Approximate values: calculated results with some random noise added.

For the metastable (4-/3-) level's depth below the conduction band minimum of Ga on the Hf site complexed with Sc on the Hf site in monoclinic ZrHfO$_{4}$ (Pc, an ordered alloy) (remark: Ga_Hf–Sc_Hf(-4) can rearrange into a lower defect; some electrons of Ga_Hf–Sc_Hf(-4) may be the host's own; the host may rearrange around Ga_Hf–Sc_Hf(-4)), approximate HSE06 hybrid DFT yields about 0.1 eV.
As for N on the O site complexed with Ta on the Hf site in ferroelectric orthorhombic HfO$_{2}$, the metastable (4+/5+) level's depth below the conduction band minimum with approximate HSE06 hybrid DFT comes out at about 5.14 eV.
In the case of N on O's site next to interstitial H in theta-Al2O3 (C2/m), the metastable (+/2+) level's depth below the conduction band minimum from approximate HSE06 hybrid DFT is about 6.05 eV.
The approximate HSE06 hybrid DFT value of the metastable (3-/2-) level's depth below the conduction band minimum for interstitial H complexed with the O self-interstitial in monoclinic ZrHfO$_{4}$ (Pc, an ordered alloy) is about 2.57 eV.
The short answer is that the approximate HSE06 hybrid DFT metastable (+/2+) level's depth below the conduction band minimum for a missing O atom complexed with interstitial H in beta-Ga$_{2}$O$_{3}$ (remark: the atom fills the vacancy) is 2.6 eV.
We report the approximate HSE06 hybrid DFT metastable (3-/2-) level's depth below the conduction band minimum for Ge on the Zr site complexed with Sc on the Zr site in baddeleyite (ZrO$_{2}$) as 1.90 eV.
Modelling Mg on Si's site next to Sn on Si's site in alpha-quartz SiO2 (P3221) (remark: the host may rearrange around Mg_Si–Sn_Si(0)) with approximate HSE06 hybrid DFT, one finds that the metastable (0/+) level's depth below the conduction band minimum is 8.15 eV.
The metastable (0/+) level's depth below the conduction band minimum for C on the N site complexed with Mg on the Al site in wurtzite AlN (P6$_{3}$mc), according to approximate HSE06 hybrid DFT, is about 4.69 eV.
For the metastable (2+/3+) level's depth below the conduction band minimum for Al on the Ga site complexed with the Ga self-interstitial in wurtzite GaN (remark: Al_Ga–Ga_i(+3) has rearranged away from the named sites), the approximate HSE06 hybrid DFT value is about 0.78 eV.
The approximate HSE06 hybrid DFT result for the metastable (5-/4-) level's depth below the conduction band minimum of Al on Hf's site next to Ti on Hf's site in HfO2 (Pca21) is about 0.03 eV.
